Task: estimate the ML-r2SCAN+rVV10 result for Tl4AuBr2Cl (P2/c).
Answer: valence band DOS mass 0.53 mₑ

Task: estimate the ML-r2SCAN result for LaYSb2O8 (I-4).
Answer: valence band DOS mass 11.0 mₑ

Q: What does ML-r2SCAN give for CsRbSrSn (P21/m)?
A: The valence band DOS mass is 3.26 mₑ.

Task: estimate the ML-r2SCAN+rVV10 result for AgSmTe2 (R3m).
Answer: valence band DOS mass 0.69 mₑ

Task: estimate the ML-r2SCAN result for Tl2TiTe3O12 (R-3m).
Answer: valence band DOS mass 7.6 mₑ

Q: What does ML-r2SCAN+rVV10 give for KMgSb (P4/nmm)?
A: The valence band DOS mass is 2.82 mₑ.

Q: What does ML-r2SCAN give for In2BiP3S12 (P21/c)?
A: The valence band DOS mass is 4.1 mₑ.

Task: estimate the ML-r2SCAN+rVV10 result for Se14H15FP4O4 (P-1).
Answer: valence band DOS mass 4.4 mₑ